# Machine-learning estimates (not simulated directly)

Ag2PtIr3Si4 (P-4m2)
functional: ML-r2SCAN
elastic constant (C12): 156 GPa

Au6WSc (Pmm2)
functional: ML-r2SCAN
elastic constant (C12): 117 GPa

V2WCu (P4/mmm)
functional: ML-r2SCAN
elastic constant (C12): 149 GPa

CdBe3Ac4O10 (P2_12_12_1)
functional: ML-r2SCAN+U and HSE06
elastic constant (C12): 89 GPa